Compound; Space group; System; Method; Remark; Result
β-Al0.75In0.5Ga0.75O3/β-(AlxGa1−x)2O3 (x = 0.125) heterostructure, pseudomorphic on β-Al0.5In0.5GaO3(010); -; -; an ML model of a dielectric-dependent hybrid with spin–orbit coupling; this method failed a lab check; conduction band offset (β-Al0.25Ga1.75O3 relative to β-Al0.75In0.5Ga0.75O3) 0.14 eV
Li2CdSnSeS3; Cm; V(Cd) defect, in the growth that favours it most; ML-r2SCAN+rVV10 with HSE06 band edges; further charges may be stable; defect formation energy with EF halfway between the VBM and CBM 2.02 eV
Cs2Ce2CdS6 (cesium cerium cadmium sulfide); C2/m; -; ML-r2SCAN+rVV10; -; estimated energy band gap 1.40 eV
CsLaCdBr6 (cesium lanthanum cadmium bromide); P21; -; ML-r2SCAN+rVV10; -; electron band mass 4.0 m_e
VNi5In; P4/mmm; Ni and V on each other's sites, charge: 0; ML-r2SCAN meta-GGA; -; energy cost of swapping two nearby atoms 0.84 eV
ordered Zn1.5Cd1.5Fe2O5; I4/m; (310) surface plane; ML-r2SCAN+U; -; specific surface energy 0.87 J/m^2
Ba3NpTi2O9 (barium neptunium titanium oxide); P-3m1; -; ML-r2SCAN meta-GGA; -; hole effective mass 11.9 m_e
amorphous Zr36Al35Hf23S6 oxide; -; -; ML-r2SCAN+rVV10; a learned potential made the glass; per-atom formation energy -3.45 eV atom⁻¹
GeSi7; P-43m; N on Ge's site; ML-r2SCAN with HSE06 band edges; further charges may be stable; trap level Et − Ev (1+/0) 0.30 eV
InAs/Hg0.5625Zn0.25Mg0.1875S on MgS0.3125Se0.6875(001); -; -; ML-HSE06 with spin–orbit coupling; this method failed a lab check; valence band offset (InAs relative to Hg0.5625Zn0.25Mg0.1875S) 1.14 eV
CaFe2O4-type strontium yttrium oxide; -; (001) surface plane; ML-RPBE; -; ΔE_S (RPBE) 0.25 eV
Rb2ZnBr4; P21/m; (10-1) surface; ML-r2SCAN meta-GGA; -; ionization energy 6.07 eV
Sm2Hf3Mg3ZrAgAu2; P-3m1; -; ML-r2SCAN meta-GGA; -; modulus of rigidity 37.7 GPa
amorphous Ti57Si20Nb12Bi11 oxide; -; -; ML-r2SCAN+rVV10; a learned potential made the glass; Young's modulus E 90 GPa
amorphous Zn0.4Hf0.31Ge0.29O1.6; -; -; ML-r2SCAN+rVV10; a learned potential made the glass; per-atom formation energy -2.39 eV atom⁻¹
RhTe(10-11) on TiAl3(101); -; -; ML-r2SCAN+rVV10; this method failed a lab check; W_sep 2.97 J/m^2
YRhSi (yttrium rhodium silicide); Pnma; -; ML-r2SCAN meta-GGA; -; bulk resistivity at room temperature 51 μΩ cm
amorphous Si0.7Pr0.3O1.85 gate dielectric on Si; -; -; ML-r2SCAN with hybrid band edges; "a learned potential made the glass; this method failed a lab check; 4f levels left out"; conduction band offset (Si0.7Pr0.3O1.85 relative to Si) 2.40 eV
intermetallic Ni3SnBi2; P63/mmc; (10-11) surface plane; ML-RPBE; -; ΔE_O (RPBE) 0.97 eV
ordered Ba0.2Sr0.8Te; P4122; -; ML-r2SCAN+rVV10; without LO-TO splitting; highest-frequency Γ mode without LO–TO splitting 145 cm-1
CdGa4As4Se; R3m; Li(Cd) defect; ML-r2SCAN with HSE06 band edges; further charges may be stable; trap level Et − Ev (0/1-) 0.04 eV
amorphous Sn0.35In0.31Ca0.17Al0.17O1.59; -; -; ML-r2SCAN+rVV10; a learned potential made the glass; Young's modulus E 112 GPa
Bi(0001) on an Y2Si2O7(111) substrate; -; -; ML-r2SCAN+rVV10; this method failed a lab check; W_sep 0.33 J/m^2
BaSr2AlO; P4/mmm; -; ML-r2SCAN+rVV10; -; estimated energy band gap 0.00 eV
Mg4Ti3VN8; R-3m; (10-11) surface; ML-DFT (PBEsol); -; work function Φ 3.60 eV
ZnF2(101)/MgF2(101) heterojunction; -; -; ML-r2SCAN+rVV10 with HSE06 band edges; -; valence band offset (ZnF2 relative to MgF2) 0.97 eV
intermetallic Sr4MnPb3; P4/mmm; -; ML-r2SCAN meta-GGA; -; heat of formation -0.50 eV atom⁻¹
CaSnTe3 (calcium tin telluride); R-3; (0001) surface plane; ML-r2SCAN meta-GGA; -; ionization energy 5.88 eV
Ru5Si3(010)/AgInS2(110) Schottky contact; -; -; ML-r2SCAN+rVV10 with HSE06 band edges; this method failed a lab check; φBn 0.01 eV
amorphous Si0.5Al0.29Zn0.21O1.645; -; -; ML-r2SCAN+rVV10; a learned potential made the glass; per-atom formation energy -2.79 eV atom⁻¹
intermetallic V14MoIr; P4/mmm; -; ML-r2SCAN meta-GGA; -; plasma frequency ωp 6.01 eV
DyZrNi2Sn2; R3m; -; ML-r2SCAN meta-GGA; -; plasma frequency ωp 2.75 eV